Estimates, from a fitted model

compound | ML-estimated thermal conductivity [W/mK]
Eu₂Si₁.₉C₀.₁O₇ (C2/m) | 4.84
Sc₀.₉₆Yb₀.₀₄BO₃ | 17.9
ZnTiTe₃ | 0.89
Ni₀.₀₅Fe₀.₉₅Ge (P6/mmm) | 5.6